Machine-learning estimates, not calculations

A nearest-neighbor Lu_Hf–Lu_Hf pair in HfO2 (Pca21, #29) was studied in surrogate hybrid DFT (HSE06), where its binding energy (positive if they attract) (Fermi level at mid-gap) equals -0.15 eV.
Within surrogate hybrid DFT (HSE06), Te on O's site next to interstitial O in monoclinic ZrO2 (P21/c) is found to have a binding energy (positive if they attract) (Fermi level at the conduction band's bottom) of 0.64 eV.
W migration by the vacancy mechanism in Ga2O3 (C2/m) (β-phase, on Ga's site, paired with a vacancy of Ga, charge -2) was studied in ML-estimated hybrid DFT (HSE06), where its migration barrier equals 2.9 eV.
Within ML-estimated hybrid DFT (HSE06), scandium at a substitutional site next to interstitial vanadium in C (Fd-3m, #227) is found to have a binding energy (positive if they attract) (Fermi level at mid-gap) of 3.05 eV.
A nearest-neighbor Si_Al–Sn_Al pair in wurtzite AlN (P63mc, #186) was studied in ML-estimated hybrid DFT (HSE06) (remark: shallow levels aren't counted), where its transition level above valence band (+2/0) equals 3.87 eV.
Within ML-predicted hybrid DFT (HSE06), a nearest-neighbor N_C–Sb_C pair in 4H-SiC (P63mc, #186) is found to have a binding energy (positive if they attract) (N_C(+1) + Sb_C(+1) → N_C–Sb_C(+2)) of -0.24 eV.
Within surrogate hybrid DFT (HSE06), a nearest-neighbor Y_Si–Li_i pair in α-quartz SiO2 is found to have a binding energy (positive if they attract) (Y_Si(-1) + Li_i(+1) → Y_Si–Li_i(0)) of 1.51 eV.
Within surrogate hybrid DFT (HSE06), a nearest-neighbor Al_Si–Cu_Si pair in Si2N2O (Cmc21, #36) is found to have a binding energy (positive if they attract) (between neutral defects) of 0.64 eV.
A nearest-neighbor Ta_Si–Fe_i pair in zircon-type HfSiO4 was studied in ML-estimated hybrid DFT (HSE06) (remark: shallow levels aren't counted), where its transition level above valence band (+1/0) equals 5.29 eV.
A nearest-neighbor Re_Ga–Sc_Ga pair in α-GaN was studied in ML-hybrid DFT (HSE06), where its binding energy (positive if they attract) (Re_Ga(+3) + Sc_Ga(0) → Re_Ga–Sc_Ga(+3)) equals 0.03 eV.
Interstitial F next to interstitial Ni in diamond-cubic Ge (Fd-3m) was studied in ML-predicted hybrid DFT (HSE06), where its binding energy (positive if they attract) (between neutral defects) equals 0.27 eV.
Within estimated hybrid DFT (HSE06), a nearest-neighbor F_i–Na_i pair in zinc blende Si0.5Ge0.5 (F-43m, #216) (alloy with ordered site occupancy) is found to have a binding energy (positive if they attract) (Fermi level at mid-gap) of 0.56 eV.
A nearest-neighbor Sr_Mo–V_Mo pair in molybdenite (MoS2) (P63/mmc, #194) was studied in ML-estimated hybrid DFT (HSE06), where its binding energy (positive if they attract) (between neutral defects) equals 2.71 eV.
A nearest-neighbor Mg_Ti–Sc_Ti pair in rutile TiO2 was studied in estimated hybrid DFT (HSE06) (remark: shallow levels aren't counted), where its transition level above valence band (+1/0) equals 0.33 eV.
Within surrogate hybrid DFT (HSE06), a nearest-neighbor Sn_La–Zn_La pair in rhombohedral perovskite LaAlO3 is found to have a binding energy (positive if they attract) (Sn_La(-1) + Zn_La(-1) → Sn_La–Zn_La(-2)) of 0.21 eV.